Machine-learning estimates, not calculations

ML-r²SCAN gives diffusion of the Sn_{Cd}-Va_{Cd} complex in CdTe (No. 216) (zinc-blende, q=0) a migration barrier of 1.47 eV.

estimated r²SCAN predicts that Pt_{i} migration in ZnO (No. 186) (wurtzite, q=+2) has a migration barrier of 1.35 eV.

ML-HSE gives Zr_{i} migration in ZnS (No. 216) (zinc-blende, q=+2) a migration barrier of 1.44 eV.

ML-HSE gives Ru_{i} migration in HfO2 (No. 14) (monoclinic, q=+1) a migration barrier of 3.14 eV.